## BaCs₂O₄ in I4̄2d
ML-DFT-r2SCAN results
predicted band gap: 2.77 eV

## amorphous Hf₀.₆Ge₀.₄O₂
ML-r2SCAN+rVV10 results
remark: a learned potential made the glass
Young's modulus: 111 GPa

## In₃Ni₂Sc₃Zn in P6̄
ML-DFT-r2SCAN results
predicted band gap: 0.00 eV

## Se₈Zn₇ in P1̄
ML-r2SCAN+U results
energy of formation: -0.75 eV per atom

## lanthanum orthoantimonate (LaSbO₄) in Pbcn, (110) surface
ML-r2SCAN+rVV10 results
surface energy: 1.14 J/m²

## As₂GeRb₂ in Ibam
ML-r2SCAN and r2SCAN+rVV10 results
electronic permittivity: 5.83

## Ca₂Cr₄Sn₃Zn in P4̄m2
ML-DFT-r2SCAN results
predicted band gap: 0.00 eV

## Bi₂HfMgO₆ in R3
ML-DFT-r2SCAN results
mean lattice thermal conductivity with one isotope of each element at 300 K by the Boltzmann equation in r2SCAN: 2.47 W/(m K)

## GaMn₃Ti₄ in Pmmm, (001) surface
ML-RPBE results
adsorption energy of OH by RPBE: -1.70 eV

## Pm-3m Fe4N(110) on Cm AlGa3N4(010) [wurtzite (11-20)]
ML-r2SCAN+rVV10 with HSE06 band edges results
remark: this method failed a lab check
electron barrier: 1.56 eV

## La6Ge3PdSe15 in P-1
ML-DFT-HSE06 results
predicted band gap: 1.72 eV

## AsB₂I₃O₃ in Aem2
ML-r2SCAN+rVV10 results
energy of formation: -1.26 eV per atom